Estimates, from a fitted model

# ML-estimated point of fusion [kelvins]; ML-estimated atomic volume [Å³/atom]
Nb2SB0.88C0.12 (P63/mmc) 2337 13.90
FeBr3O9 577 14.77
BiS 959 26.7
Ba0.39Sr0.61F2 1559 17.57
Hf5Rh4 1944 17.78
CrSnSe 1145 20.8
Tl2Sn(SbS3)2 799 26.3
NiAl3 1269 14.56